Estimated by a model fitted to DFT

P63/mcm Ti5Si3(0001) on R-3m Bi2Te2Se(0001) by ML-predicted r2SCAN+rVV10 (remark: this method failed a lab check: work of separation) → work of separation 1.94 J m⁻²
P6<sub>3</sub>/mmc LiNbO<sub>2</sub> (0001) on top of I4/mmm KAgO (101) by ML-predicted r2SCAN+rVV10 → work of separation 1.2 J m⁻²
Pnma Ir<sub>2</sub>Si (100) on top of P4/nmm LaSF (101) by ML-predicted r2SCAN+rVV10 (remark: this method failed a lab check: work of separation) → work of separation 1.82 J m⁻²
C2/c NdB<sub>3</sub>O<sub>6</sub> (10-1) on top of Amm2 KNbO<sub>3</sub> (100) by ML-predicted r2SCAN+rVV10 → work of separation 0.62 J m⁻²